Machine-learning estimates for known or invented materials (not first-principles results).

With ML-r2SCAN, we obtain for BeAl4Te7 (C2) an optical dielectric constant of 7.17.

With ML-HSE06, we obtain for Nb_{Hf} in trihafnium tetranitride (I-43d, cubic) (remark: further charges may be stable) a (0/+1) charge transition level above the VBM of 1.74 eV.

With ML-r2SCAN, we obtain for a (010)-oriented Rh2IrSc4Zr8N6 surface (Pm, monoclinic) a specific surface energy of 1.77 J m⁻².

Calculations on SrZnSiAl2 (Imm2, orthorhombic) with ML-r2SCAN yield an estimated band gap E_g of 0.00 eV.

With ML-r2SCAN, we obtain for V2Bi4O11 (P-1, triclinic) an optical dielectric constant of 5.62.

With ML-r2SCAN, we obtain for BeZr3N (Cmcm, orthorhombic) (remark: without LO-TO splitting) a highest phonon wavenumber at q = 0 (without LO–TO splitting) of 584 cm-1.

Calculations on ZnAg2SiTe3S (P1, triclinic) (temperature: 300) with ML-r²SCAN+rVV10 yield an average lattice thermal conductivity κ_L at room temperature without isotope scattering (Boltzmann transport equation, r2SCAN) of 0.69 W m-1 K-1.

Calculations on Ti9V20Cr3O48 (C2/c) with ML-r²SCAN+U yield a ΔE_f of -2.74 eV per atom.

With ML-RPBE, we obtain for a (0001)-oriented Ga2Ni3Sc surface (P63/mmc, hexagonal) a DFT (RPBE) adsorption energy for H* of -0.50 eV.

Calculations on HfSe2O8 (Fddd) with ML-HSE06 yield an estimated band gap E_g of 5.49 eV.

Calculations on amorphous Ge17Ga18Sb6S19Te40 with ML-r²SCAN+D3 (remark: a learned potential made the glass) yield an estimated band gap excluding tail states of 1.29 eV.

With ML-HSE06+SOC, we obtain for the In0.5625Al0.25Ga0.1875As/In0.1875Al0.25Ga0.5625As interface grown on Ge(110) (remark: this method failed a lab check) a valence band lineup (In0.5625Al0.25Ga0.1875As measured from In0.1875Al0.25Ga0.5625As) of 0.15 eV.

Calculations on ZnPd5Mg2 (Pbam, orthorhombic) with ML-r2SCAN yield an estimated band gap E_g of 0.00 eV.

Calculations on Zn (0001) bonded to calcite-type MgCO3 (10−14) with ML-r²SCAN+rVV10 (remark: this method failed a lab check) yield a work of separation W_sep of 0.36 J m⁻².

Calculations on C6H3I2OK (R3m) with ML-r²SCAN+rVV10 yield a CBM effective mass of 2.43 m_0.

With ML-r2SCAN, we obtain for a neutral Nb vacancy in ScNbO4 (Cmc21) (Nb-rich) a ΔE_f of 14.37 eV.